# Properties predicted by machine learning

1. Ba₂RuO₃N (Fmm2, orthorhombic): ML-r2SCAN, quasi-harmonic to first order mean linear thermal expansion at 300 K by r2SCAN 11 10⁻⁶/K
2. beta-calcium, dilute solid solution of iron: ML-DFT (r2SCAN) heat of solution from its element 1.3 eV
3. YSnSe₃ (Cmc2₁, orthorhombic): ML-hybrid DFT (HSE06) predicted band gap 0.0 eV
4. Fm-3m SrF2(111) on C2/m Ga2O3(100): ML-r2SCAN+rVV10 with HSE06 band edges valence offset (film less substrate) -2.2 eV
5. V(110) on a CaMoO₄(001) substrate: ML-r2SCAN+rVV10 with HSE06 band edges electron barrier 0.6 eV
6. ordered CdSe₀.₂₅S₀.₇₅ (R3m, rhombohedral), interstitial hydrogen: ML-DD-RSH-CAM (remark: further charges may be stable) transition level above valence band (0/-1) 2.3 eV
7. Ge₃PIr₆ (P3̄1m, trigonal): ML-DFT (r2SCAN) bulk modulus 231 GPa
8. Rb₂Gd₄Cu₄S₉ (C2/m, monoclinic): ML-DFT (r2SCAN) hole mass 1.3 m_e
9. monolayer MoS2 on Ta(111): ML-r2SCAN+rVV10 unrelaxed work of separation 2.3 J/m²
10. Pb(111) on a W₂B(101) substrate: ML-r2SCAN+rVV10 (remark: this method failed a lab check) work of separation 2.4 J/m²
11. BiCoRuO₆ (P4₂nm, tetragonal), at 300 K: ML-r2SCAN+U isotopically pure lattice thermal conductivity 10 W/(m K)
12. amorphous Al-W-B (9 at.% W and 8 at.% B, balance Al): ML-DFT (r2SCAN) (remark: a learned potential made the glass) formation energy 0.1 eV/atom
13. (211) ordered Mg₀.₂₅Zn₀.₇₅Te surface (P4̄3m, cubic): ML-r2SCAN+rVV10 surface energy 0.6 J/m2
14. CaAlO(BO₃) (Ccc2, orthorhombic), tungsten-for-aluminum substitution: ML-r2SCAN with HSE06 band edges (remark: further charges may be stable) transition level above valence band (0/-1) 5.7 eV
15. (112̄0) Ba₃Ir₂H₁₂ surface (P3̄m1, trigonal), from the bulk band edges: ML-DFT (r2SCAN) ionization energy 5.3 eV
16. KBPO₄F (Cc, monoclinic): ML-r2SCAN+rVV10 predicted band gap 7.1 eV